Surrogate-model predictions for real and hypothetical materials (not simulated directly).

## In0.25Al0.0625Ga0.6875N/In0.0625Al0.9375N on GaN(0001)
ML-HSE06 + spin-orbit coupling results
remark: this method failed a lab check
valence band offset Ev(In0.25Al0.0625Ga0.6875N) − Ev(In0.0625Al0.9375N): 0.76 eV

## junction between InGaAs (In content 50%) and InAlAs (In content 56.25%), strained to InP (001)
ML-HSE06 + spin-orbit coupling results
remark: this method failed a lab check
valence band offset Ev(In0.5Ga0.5As) − Ev(In0.5625Al0.4375As): 0.23 eV

## junction between In0.25Ga0.75As0.3125Sb0.6875 and In0.125Al0.625Ga0.25As0.5Sb0.5, strained to InP (001)
ML-HSE06 + spin-orbit coupling results
remark: this method failed a lab check
valence band offset Ev(In0.25Ga0.75As0.3125Sb0.6875) − Ev(In0.125Al0.625Ga0.25As0.5Sb0.5): 0.55 eV

## junction between In0.8125Ga0.1875As0.875Sb0.125 and InGaAs (In content 68.75%), strained to InP (001)
ML-HSE06 + spin-orbit coupling results
remark: this method failed a lab check
valence band offset Ev(In0.8125Ga0.1875As0.875Sb0.125) − Ev(In0.6875Ga0.3125As): 0.23 eV

## junction between SiGe (Ge content 43.75%) and Si0.78125Ge0.125Sn0.09375, strained to Si0.75Ge0.25 (001)
ML-HSE06 + spin-orbit coupling results
remark: this method failed a lab check
valence band offset Ev(Si0.5625Ge0.4375) − Ev(Si0.78125Ge0.125Sn0.09375): -0.05 eV

## In0.8125Ga0.1875As/InAs0.6875P0.3125 on InP(001)
ML-HSE06 + spin-orbit coupling results
remark: this method failed a lab check
valence band offset Ev(In0.8125Ga0.1875As) − Ev(InAs0.6875P0.3125): 0.11 eV

## junction between InGaSb (In content 43.75%) and InAlAs (In content 43.75%), strained to GaSb (001)
ML-HSE06 + spin-orbit coupling results
remark: this method failed a lab check
valence band offset Ev(In0.4375Ga0.5625Sb) − Ev(In0.4375Al0.5625As): 0.85 eV

## GaN/In0.3125Al0.25Ga0.4375N on AlN(0001)
ML-HSE06 + spin-orbit coupling results
remark: this method failed a lab check
valence band offset Ev(GaN) − Ev(In0.3125Al0.25Ga0.4375N): -0.23 eV

## junction between InGaAs (In content 87.5%) and CdSSe (Se content 31.25%), strained to GaAs0.625P0.375 (001)
ML-HSE06 + spin-orbit coupling results
remark: this method failed a lab check
valence band offset Ev(In0.875Ga0.125As) − Ev(CdS0.6875Se0.3125): 1.32 eV

## Al0.25Ga0.75As0.3125P0.6875/Al0.625Ga0.375As on GaAs(001)
ML-HSE06 + spin-orbit coupling results
remark: this method failed a lab check
valence band offset Ev(Al0.25Ga0.75As0.3125P0.6875) − Ev(Al0.625Ga0.375As): 0.02 eV

## junction between GaAsP (P content 62.5%) and HgZnS (Hg content 50%), strained to In0.3125Al0.25Ga0.4375As (110)
ML-HSE06 + spin-orbit coupling results
remark: this method failed a lab check
valence band offset Ev(GaAs0.375P0.625) − Ev(Hg0.5Zn0.5S): 0.81 eV

## junction between AlGaAs (Al content 62.5%) and GaAsP (P content 31.25%), strained to GaAs (001)
ML-HSE06 + spin-orbit coupling results
remark: this method failed a lab check
valence band offset Ev(Al0.625Ga0.375As) − Ev(GaAs0.6875P0.3125): -0.27 eV

## In0.3125Ga0.6875Sb/InP0.5Sb0.5 on GaSb(110)
ML-HSE06 + spin-orbit coupling results
remark: this method failed a lab check
valence band offset Ev(In0.3125Ga0.6875Sb) − Ev(InP0.5Sb0.5): 0.44 eV

## junction between GaAs and GaAsSb (Sb content 18.75%), strained to GaAs0.875P0.125 (110)
ML-HSE06 + spin-orbit coupling results
remark: this method failed a lab check
valence band offset Ev(GaAs) − Ev(GaAs0.8125Sb0.1875): -0.34 eV

## junction between HgZnSe (Hg content 6.25%) and Zn0.8125Mg0.1875S0.125Se0.875, strained to InP (001)
ML-HSE06 + spin-orbit coupling results
remark: this method failed a lab check
valence band offset Ev(Hg0.0625Zn0.9375Se) − Ev(Zn0.8125Mg0.1875S0.125Se0.875): 0.24 eV

## junction between InGaAs (In content 56.25%) and InAlAs (In content 31.25%), strained to InP (001)
ML-HSE06 + spin-orbit coupling results
remark: this method failed a lab check
valence band offset Ev(In0.5625Ga0.4375As) − Ev(In0.3125Al0.6875As): 0.30 eV

## Al0.1875Ga0.8125As0.25Sb0.75/In0.6875Al0.3125As0.875Sb0.125 on InP(001)
ML-HSE06 + spin-orbit coupling results
remark: this method failed a lab check
valence band offset Ev(Al0.1875Ga0.8125As0.25Sb0.75) − Ev(In0.6875Al0.3125As0.875Sb0.125): 0.48 eV

## In0.75Al0.25P/In0.1875Al0.25Ga0.5625As on GaAs(001)
ML-HSE06 + spin-orbit coupling results
remark: this method failed a lab check
valence band offset Ev(In0.75Al0.25P) − Ev(In0.1875Al0.25Ga0.5625As): -0.46 eV

## junction between AlGaAs (Al content 81.25%) and GaAs, strained to Ge0.875Sn0.125 (110)
ML-HSE06 + spin-orbit coupling results
remark: this method failed a lab check
valence band offset Ev(Al0.8125Ga0.1875As) − Ev(GaAs): -0.48 eV

## junction between InGaP (In content 68.75%) and HgMgSe (Hg content 37.5%), strained to InP (001)
ML-HSE06 + spin-orbit coupling results
remark: this method failed a lab check
valence band offset Ev(In0.6875Ga0.3125P) − Ev(Hg0.375Mg0.625Se): 0.54 eV

## junction between InAlN (In content 25%) and AlGaN (Al content 50%), strained to Al0.25Ga0.75N (0001)
ML-HSE06 + spin-orbit coupling results
remark: this method failed a lab check
valence band offset Ev(In0.25Al0.75N) − Ev(Al0.5Ga0.5N): 0.19 eV

## ZnO/In0.25Al0.6875Ga0.0625N on ZnO(0001)
ML-HSE06 + spin-orbit coupling results
remark: this method failed a lab check
valence band offset Ev(ZnO) − Ev(In0.25Al0.6875Ga0.0625N): 0.24 eV

## GaAs/GaP0.25Sb0.75 on Al0.5Ga0.5As(001)
ML-HSE06 + spin-orbit coupling results
remark: this method failed a lab check
valence band offset Ev(GaAs) − Ev(GaP0.25Sb0.75): -0.83 eV

## junction between In0.5Ga0.5As0.5P0.5 and In0.375Ga0.625As0.1875P0.8125, strained to GaAs (001)
ML-HSE06 + spin-orbit coupling results
remark: this method failed a lab check
valence band offset Ev(In0.5Ga0.5As0.5P0.5) − Ev(In0.375Ga0.625As0.1875P0.8125): 0.23 eV